Estimates for ideal, clean interfaces

Formula  Theory  Remark  Interface separation energy [J/m^2]
VTc(111) [Pm$\bar{3}$m]/Si(111) [Fd$\bar{3}$m] junction  surrogate r2SCAN+rVV10  this method failed a lab check: work of separation  4.63
I-42d ZnSnAs2(110) on F-43m CdTe(110)  surrogate r2SCAN+rVV10  -  0.44
CoSi$_{2}$(111) [Fm$\bar{3}$m]/Ti$_{2}$O(10$\bar{1}$0) [P$\bar{3}$m1] junction  surrogate r2SCAN+rVV10  -  4.31
Im-3m Fe(100) on Pbca ZnAs(001)  surrogate r2SCAN+rVV10  this method failed a lab check: work of separation  2.35
Ti$_{3}$O(0001) [P$\bar{3}$1c]/LiPd(0001) [P$\bar{6}$m2] junction  surrogate r2SCAN+rVV10  -  4.62
V$_{3}$B$_{2}$(201) [P4/mbm]/TaN(10$\bar{1}$0) [P$\bar{6}$m2] junction  surrogate r2SCAN+rVV10  -  3.52
WC(11$\bar{2}$0) [P$\bar{6}$m2]/TbMg(110) [Pm$\bar{3}$m] junction  surrogate r2SCAN+rVV10  -  3.18
ZrRh$_{3}$(111) [Pm$\bar{3}$m]/SnSe(100) [Pnma] junction  surrogate r2SCAN+rVV10  this method failed a lab check: work of separation  2.05
Pnma SrSnO3(010) on Pm-3m UO3(100)  surrogate r2SCAN+rVV10  -  1.38
I4/mmm Pa(110) on Fm-3m LiBr(110)  surrogate r2SCAN+rVV10  this method failed a lab check: work of separation  0.92
Fm-3m PtIn2(110) on Fm-3m Ir2P(110)  surrogate r2SCAN+rVV10  -  2.63
Ir$_{2}$P(111) [Fm$\bar{3}$m]/LaNbO$_{4}$(110) [C2/c] junction  surrogate r2SCAN+rVV10  this method failed a lab check: work of separation  1.05